# Predictions of a model fitted to DFT for real and hypothetical materials

| crystal | theory | remark | static dielectric constant ε0 |
|---|---|---|---|
| amorphous barium indium silicon oxide (In/(Ba+In+Si) = 0.2, Si/(Ba+In+Si) = 0.17) | ML-r²SCAN | a learned potential made the glass | 15.0 |
| a-SiAlNbON (22 at.% Si, 11.2 at.% Al, 2.9 at.% Nb, 56.3 at.% O and 7.7 at.% N) | ML-r²SCAN | a learned potential made the glass | 6.17 |
| amorphous lead tungsten oxide (W/(Pb+W) = 0.26) | ML-r²SCAN | a learned potential made the glass | 20.6 |
| a-ZrBON (39.6 at.% Zr, 3 at.% B, 4.6 at.% O and 52.8 at.% N) | ML-r²SCAN | a learned potential made the glass | 29.3 |
| a-Ge-As-Se (35 at.% As and 19 at.% Se, balance Ge) | ML-r²SCAN | a learned potential made the glass | 20.9 |
| a-In-S-Se-As (17 at.% S, 14 at.% Se and 7 at.% As, balance In) | ML-r²SCAN | a learned potential made the glass | 27.1 |
| amorphous tungsten silicon tin gallium oxide (Si/(W+Si+Sn+Ga) = 0.27, Sn/(W+Si+Sn+Ga) = 0.17, Ga/(W+Si+Sn+Ga) = 0.15) | ML-r²SCAN | a learned potential made the glass | 7.8 |
| amorphous tantalum silicon titanium oxide (Si/(Ta+Si+Ti) = 0.29, Ti/(Ta+Si+Ti) = 0.08) | ML-r²SCAN | a learned potential made the glass | 12.7 |